Surrogate-model predictions

surrogate r2SCAN+rVV10 run on ytterbium disilicide (10-11) (P6/mmm)/lanthanum monosulfide (100) (Fm-3m) finished: work of separation = 1.2 J/m²
surrogate r2SCAN+rVV10 run on BaAg2 (112) (Imma)/CoPt (001) (P4/mmm) finished: work of separation = 2.4 J/m²
surrogate r2SCAN+rVV10 run on Fm-3m Pt(100) on Fm-3m PbS(110) (remark: this method failed a lab check: work of separation) finished: work of separation = 1.9 J/m²
surrogate r2SCAN+rVV10 run on Pm-3m MgAg(111) on Fm-3m PrH2(111) finished: work of separation = 1.3 J/m²
surrogate r2SCAN+rVV10 run on magnesium (10-10) (P63/mmc)/RbO (011) (Immm) (remark: this method failed a lab check: work of separation) finished: work of separation = 0.3 J/m²
surrogate r2SCAN+rVV10 run on Nb3B2 (110) (P4/mbm)/YNiSb (110) (F-43m) (remark: this method failed a lab check: work of separation) finished: work of separation = 3.4 J/m²
surrogate r2SCAN+rVV10 run on ditantalum silicide (101) (I4/mcm)/scandium monoselenide (100) (Fm-3m) finished: work of separation = 2.1 J/m²
surrogate r2SCAN+rVV10 run on vanadium diboride (10-11) (P6/mmm)/Y2BiO2 (101) (I4/mmm) finished: work of separation = 1.2 J/m²
surrogate r2SCAN+rVV10 run on lanthanum monoselenide (100) (Fm-3m)/CoGa3 (100) (P42/mnm) finished: work of separation = 1.8 J/m²
surrogate r2SCAN+rVV10 run on scandium arsenide (100) (Fm-3m)/Ni3Sn4 (001) (C2/m) finished: work of separation = 1.3 J/m²
surrogate r2SCAN+rVV10 run on beryllium (0001) (P63/mmc)/LaPd3 (111) (Pm-3m) finished: work of separation = 3 J/m²
surrogate r2SCAN+rVV10 run on niobium arsenide (101) (I41md)/aluminum nitride (10-10) (P63mc) (remark: this method failed a lab check: work of separation) finished: work of separation = 1.6 J/m²
surrogate r2SCAN+rVV10 run on P-6m2 WC(10-10) on R-3m RbLuS2(0001) (remark: this method failed a lab check: work of separation) finished: work of separation = 0.5 J/m²
surrogate r2SCAN+rVV10 run on NbRh3 (100) (Pm-3m)/YPt2 (111) (Fd-3m) finished: work of separation = 4.3 J/m²
surrogate r2SCAN+rVV10 run on bismuth (01-15) (R-3m)/cadmium sulfide (100) (F-43m) (remark: this method failed a lab check: work of separation) finished: work of separation = 0.4 J/m²
surrogate r2SCAN+rVV10 run on thallium (10-11) (P63/mmc)/zirconium diboride (10-11) (P6/mmm) finished: work of separation = 1.5 J/m²
surrogate r2SCAN+rVV10 run on Ta(110) on InTaO4(010) (wolframite structure) (remark: this method failed a lab check: a work of adhesion's change between two substrates) finished: work of separation = 3 J/m²
surrogate r2SCAN+rVV10 run on germanium (100) (Fd-3m)/BaHfN2 (001) (P4/nmm) finished: work of separation = 2.1 J/m²
surrogate r2SCAN+rVV10 run on TlAsS2 (001) (P21/c)/germanium telluride (100) (Fm-3m) finished: work of separation = 0.3 J/m²
surrogate r2SCAN+rVV10 run on thorium (111) (Fm-3m)/Cs2HgO2 (110) (I4/mmm) (remark: this method failed a lab check: work of separation) finished: work of separation = 3 J/m²
surrogate r2SCAN+rVV10 run on cesium (100) (Im-3m)/hafnium (0001) (P63/mmc) finished: work of separation = 1 J/m²
surrogate r2SCAN+rVV10 run on YPd3 (100) (Pm-3m)/dimolybdenum boride (211) (I4/mcm) finished: work of separation = 3.8 J/m²
surrogate r2SCAN+rVV10 run on nickel monoboride (010) (Cmcm)/strontium sulfide (100) (Fm-3m) (remark: this method failed a lab check: work of separation) finished: work of separation = 1 J/m²
surrogate r2SCAN+rVV10 run on silver indium telluride (001) (I-42d)/potassium zinc fluoride (100) (Pm-3m) finished: work of separation = 0.3 J/m²
surrogate r2SCAN+rVV10 run on Fm-3m HfN(100) on C2/m TaAs2(20-1) finished: work of separation = 2.3 J/m²
surrogate r2SCAN+rVV10 run on Pm-3m Ni3Si(110) on I41md NbP(001) finished: work of separation = 5.2 J/m²
surrogate r2SCAN+rVV10 run on YRh2 (100) (Fd-3m)/NdRhO3 (100) (Pnma) (remark: this method failed a lab check: work of separation) finished: work of separation = 3.6 J/m²
surrogate r2SCAN+rVV10 run on Pm-3n Cr3Si(111) on Pm-3m Cu3Au(111) finished: work of separation = 3.5 J/m²
surrogate r2SCAN+rVV10 run on calcium chloride (010) (Pnnm)/lanthanum copper oxyselenide (101) (P4/nmm) finished: work of separation = 0.8 J/m²
surrogate r2SCAN+rVV10 run on CuAu (001) (P4/mmm)/BaCu2S2 (100) (Pnma) (remark: this method failed a lab check: work of separation) finished: work of separation = 2.4 J/m²
surrogate r2SCAN+rVV10 run on tantalum nitride (100) (Fm-3m)/thorium oxytelluride (001) (P4/nmm) (remark: this method failed a lab check: work of separation) finished: work of separation = 0.8 J/m²
surrogate r2SCAN+rVV10 run on P4/mmm FePd(001) on R-3 Pd20Te7(11-20) finished: work of separation = 3.5 J/m²